Surrogate-model predictions

- rutile GeO2 (P42/mnm), Sn_Ge-Cr_i pair: estimated HSE06 (remark: shallow levels aren't counted) energy of the +2/+1 transition below the conduction band bottom 1.2 eV
- 4H-SiC, Si at a C site next to a Sn atom occupying a Si site: estimated HSE06 (remark: shallow levels aren't counted) transition level below conduction band (+1/0) 2.56 eV
- wurtzite ZnO, S_O-Sn_Zn pair: ML-estimated HSE06 (remark: shallow levels aren't counted) +2/+1 thermodynamic level below the CBM 0.16 eV
- monoclinic HfO2 (P21/c), complex of Be at a Hf site and a missing O atom: ML-estimated HSE06 (remark: shallow levels aren't counted) transition level below conduction band (-1/-2) 0.65 eV